At the ML-r²SCAN level, Sc5Si3 on a ZnO (000-1) substrate shows an interface energy of -4.71 J/m². At the ML-r²SCAN level, Y2CuIn (space group #123) shows a bulk modulus of 68 GPa. According to ML-r²SCAN, Na in Ag at 600 K has a free energy of segregation to grain boundaries of -0.25 eV. According to ML-r²SCAN, SrZn2Sn2 (space group #11) has a bulk modulus of 52 GPa. According to ML-r²SCAN+rVV10, the Na2Li2Tl2SbPSe8 (001) surface (space group #121) has an ionization potential of 5.43 eV. At the ML-r²SCAN level, amorphous chromium-molybdenum (68 at.% Cr and 32 at.% Mo) (remark: a learned potential made the glass; the modulus is about 15% above a fully relaxed glass's) shows a Young's modulus of 138 GPa. According to ML-HSE06, Ba4LuTa2AlO12 (space group Pnma) has an electronic permittivity of 4.08. At the ML model of the study of adsorption in HSE06 (starting from r²SCAN's structures) level, the TaNb2Ir (001) surface (space group #65) shows an adsorption energy of H by HSE06 of -1.09 eV. According to ML-r²SCAN, SnAl2TeS6 (space group #15) has a hole mass of 1.49 m_e. According to ML-r²SCAN, BaLa7Ca4 (space group Cm) has a predicted band gap of 0.00 eV. At the ML-r²SCAN with hybrid band edges level, amorphous Al2Ge2O7 on 4H-SiC (remark: a learned potential made the glass; this method failed a lab check) shows an electron barrier of 0.30 eV. According to ML-r²SCAN, the SrScS2F (001) surface (space group #129) has a surface energy of 0.41 J/m². At the ML-RPBE level, the Rh4NiBi2 (110) surface (space group #140) shows an adsorption energy of CH3 by RPBE of 0.88 eV. According to ML-r²SCAN+rVV10, monolayer TiS3 supported on RhTe2 has a unrelaxed work of separation of 0.33 J/m². At the ML-r²SCAN level, Na2SrOsO6 (space group P21/c) shows a static dielectric constant of 18.7. According to an ML model of the study of adsorption in HSE06 (starting from r²SCAN's structures), the ZnMo2O7 (012) surface (space group #1) has an adsorption energy of NH3 by HSE06 of -1.28 eV. According to ML-HSE06, La4SnN2S (space group P-6m2) has a predicted band gap of 0.00 eV. At the ML-PBEsol level, the ReGe53 (110) surface (space group #216) shows a work function of 4.71 eV. According to ML-HSE06, hexagonal perovskite Ba3MgSb2O9 has a predicted band gap of 4.84 eV. According to ML-r²SCAN, the CeNb2N4 (210) surface (space group #62) has a work function of 3.04 eV. At the ML-r²SCAN level, LuMoGe (space group Amm2) shows a predicted band gap of 0.00 eV. At the ML-HSE06 level, V_S in HfGeS3 (space group #62) (remark: further charges may be stable) shows a transition level above valence band (0/-1) of 1.48 eV. According to ML-r²SCAN with HSE06's shift, non-crystalline antimony-tellurium-selenium (4 at.% Sb, 78 at.% Te and 18 at.% Se) (remark: a learned potential made the glass; this method failed a lab check) has a predicted Tauc gap of 0.53 eV. At the ML-r²SCAN+rVV10 level, Ba3TiPb6Br3F19 (space group #2) shows a predicted band gap of 2.80 eV. According to ML-HSE06, Mg on Cu's site in MgCuOF7 (space group P-421m) (remark: further charges may be stable) has a transition level above valence band (+1/0) of 0.17 eV. According to ML-r²SCAN+rVV10, CsAl7Ge7P8 (space group #1) has a mean electron effective mass of 0.47 electron masses. At the ML-r²SCAN level, Ce2Pa6Al6SnO28 (space group #2) shows a bulk modulus of 184 GPa. According to ML-r²SCAN+rVV10, monolayer MoSSe (Se side down) supported on graphite has a unrelaxed work of separation of 0.33 J/m². According to ML-r²SCAN, Mg14ZrV (space group #38) has a plasma frequency of 3.35 eV. According to ML-r²SCAN, ScPt on ZnO(0001) has an interface energy of -3.50 J/m². According to ML-r²SCAN, the (20-1) surface of Li4Si5S12 (space group C2/c) has a surface energy of 0.22 J/m². At the ML-r²SCAN level, ScHfRuRh (space group F-43m) shows a plasma frequency of 3.49 eV.